# Predictions of a model fitted to DFT for possibly hypothetical materials (not calculations)

We ran ML-r²SCAN on LaTaIn2 intermetallic in Fm-3m, no. 225 and found that its percentage of solar radiation absorbed by an opaque slab is 42.4 %. We ran ML-r²SCAN on calcium platinum yttrium phosphide (Ca2Pt4Y3P) in P-4m2, no. 115 and found that its percentage of solar radiation absorbed by an opaque slab is 46.4 %. We ran ML-r²SCAN on SrZrZn in I4/mmm and found that its percentage of solar radiation absorbed by an opaque slab is 43.7 %. We ran ML-r²SCAN on titanium niobium nitride (Ti6NbN7) in C2/m, no. 12 and found that its percentage of solar radiation absorbed by an opaque slab is 21.2 %. When PtBa2GeSi2 in Fmmm, no. 69 is calculated with ML-r²SCAN, the percentage of solar radiation absorbed by an opaque slab is 55.6 %. We ran ML-r²SCAN on Sn3Ga12SeF2 in Fm-3m, no. 225 and found that its percentage of solar radiation absorbed by an opaque slab is 28.8 %. When Al5Co15Si4 in Cmmm is calculated with ML-r²SCAN, the percentage of solar radiation absorbed by an opaque slab is 44.2 %. We ran ML-r²SCAN on tungsten iron silicide (WFe5Si4) in P4/mmm, no. 123 and found that its percentage of solar radiation absorbed by an opaque slab is 47.3 %.